| Compound | Functional | Remark | Density ρ [g/cm3] |
|---|---|---|---|
| amorphous 35.9Ga₂O₃-59.2PbO-4.9In₂O₃ (mol%) | ML-r2SCAN+rVV10 | a learned potential made the glass | 6.80 |
| amorphous Si63Cu29Mg8 oxide | ML-r2SCAN+rVV10 | a learned potential made the glass | 2.91 |